Estimated by a model fitted to DFT

W$_{2}$C (101)/MoP (10$\bar{1}$1) interface / surrogate r2SCAN+rVV10 / W$_{sep}$ 4.15 J m-2
TaO$_{2}$ (110)/WN (10$\bar{1}$0) interface / surrogate r2SCAN+rVV10 / W$_{sep}$ 1.78 J m-2
Nb$_{3}$Si$_{2}$ (110)/BaCl$_{2}$ (100) interface / surrogate r2SCAN+rVV10 (remark: this method failed a lab check: work of separation) / W$_{sep}$ 1.02 J m-2
Pt$_{2}$Ge$_{3}$ (100)/Ni$_{3}$C (10$\bar{1}$4) interface / surrogate r2SCAN+rVV10 / W$_{sep}$ 3.81 J m-2
P63/mmc Co(0001) on P-1 HfZrO4(110) [baddeleyite (110)] / surrogate r2SCAN+rVV10 (remark: this method failed a lab check: work of separation) / W$_{sep}$ 1.37 J m-2
MgCu$_{2}$ (100)/Ca$_{4}$Bi$_{2}$O (001) interface / surrogate r2SCAN+rVV10 (remark: this method failed a lab check: work of separation) / W$_{sep}$ 1.61 J m-2
Fdd2 Y3Ge5(011) on Pnma PtSi(100) / surrogate r2SCAN+rVV10 / W$_{sep}$ 2.39 J m-2
F-43m ZnSe(110) on P63/mmc K3P(10-10) / surrogate r2SCAN+rVV10 / W$_{sep}$ 0.38 J m-2